non-crystalline Ge–Si–As–Te (24 at.% Ge, 38 at.% Si, 15 at.% As and 23 at.% Te) by ML-r2SCAN+D3 (remark: a learned potential made the glass) -> predicted bandgap without tail states 1.3 eV
amorphous Sb15Ga13Se72 by ML-HSE (remark: a learned potential made the glass) -> predicted bandgap without tail states 1.6 eV
amorphous Se30As14Ga9Te17S30 by ML-HSE (remark: a learned potential made the glass) -> predicted bandgap without tail states 1.8 eV
amorphous As68Ta22Al10 oxynitride with 39% N by ML-HSE (remark: a learned potential made the glass) -> predicted Eg (with band tails) 3.1 eV
non-crystalline YSiOx (Y:Si = 57:43) by ML-HSE (remark: a learned potential made the glass) -> predicted Eg (with band tails) 5.6 eV
non-crystalline silicon scandium yttrium oxide (Sc/(Si+Sc+Y) = 0.15, Y/(Si+Sc+Y) = 0.05) by ML-HSE (remark: a learned potential made the glass) -> predicted Eg (with band tails) 5.9 eV
non-crystalline LaSiAlOx (La:Si:Al = 59:23:18) by ML-r²SCAN (remark: a learned potential made the glass) -> predicted Eg (with band tails) 4.3 eV
amorphous Mg57Si39La4 oxynitride with 18% N by ML-HSE (remark: a learned potential made the glass) -> predicted Eg (with band tails) 4.3 eV
amorphous Al56Mg20La16Si8 oxide by ML-r²SCAN (remark: a learned potential made the glass) -> predicted Eg (with band tails) 4.1 eV
non-crystalline Ga–Si–Se (7 at.% Ga, 17 at.% Si and 76 at.% Se) by ML-HSE (remark: a learned potential made the glass) -> predicted bandgap without tail states 2.3 eV
amorphous Sb67Y33 oxide by ML-r²SCAN (remark: a learned potential made the glass) -> predicted Eg (with band tails) 2.9 eV
non-crystalline La-Mg-Ga-O-N (cation ratio La:Mg:Ga = 37:36:27, N/(N+O) = 0.31) by ML-r²SCAN (remark: a learned potential made the glass) -> predicted Eg (with band tails) 2.4 eV